ZnSnNb2O8 in No. 3, neutral Nb-site vacancy (V_Nb), under niobium-rich conditions by ML-r2SCAN meta-GGA -> formation energy 14.91 eV
Y2Mo4O15 in No. 14, Ti dopant on a Mo site (Ti_Mo) by ML-r2SCAN with HSE06 band edges (remark: further charges may be stable) -> transition level above valence band (0/-1) 2.27 eV
Pd3Pt3Ga2 in No. 47 by ML-r2SCAN meta-GGA -> formation energy -0.45 eV per atom
amorphous Sb64Ba27S9 by ML-r2SCAN+rVV10 (remark: a learned potential made the glass) -> Young's modulus 29.3 GPa
La3YSn2O10 in No. 8 by ML-r2SCANh (remark: without LO-TO splitting) -> highest zone-center phonon 679 cm⁻¹
trigonal BaMg2Bi2 (0001)/CaFe2O4-type SrY2O4 (100) interface by ML-r2SCAN+rVV10 with HSE06 band edges -> valence offset (film less substrate) 3.60 eV
Ba7SrSc4Pa4S24 in No. 14 by ML-r2SCAN+rVV10 -> hole mass 2.05 m_e
LaN0.27O1.09/SiGe by ML-r2SCAN with hybrid band edges (remark: a learned potential made the glass; this method failed a lab check) -> electron barrier 1.27 eV
SrTiN2 in No. 115 by ML-r2SCAN+rVV10 -> shear modulus 43.0 GPa
YPd in No. 62, (001) surface plane by ML-r2SCAN meta-GGA -> work function 3.16 eV
cubic LaN (100)/monoclinic As2Te3 (201) interface by ML-r2SCAN+rVV10 with HSE06 band edges -> valence offset (film less substrate) 0.09 eV
Be4MoO7 in No. 186 by ML-r2SCAN meta-GGA -> electron effective mass 3.1 electron masses